# Output of a DFT surrogate for known or invented materials

At the ML-r2SCAN with spin–orbit coupling level, Ce1 I6 K2 [R-3, rhombohedral] shows a conduction-band spin-splitting constant α of 0.0000 eV Å. At the ML-r2SCAN+rVV10 level, Ca2 Fe3 [P-3m1, trigonal] shows a universal anisotropy index A^U of 2.50. According to ML-r²SCAN, B2 Fe3 Ga3 P8 [P4bm, tetragonal] has a F_vib(50 K) of 58.7 meV per atom. According to ML-r2SCAN+rVV10, monoclinic Ba2Bi2O5 (10-1) covered by tetragonal NbPd3 (001) has an interface dipole of 2.43 eV.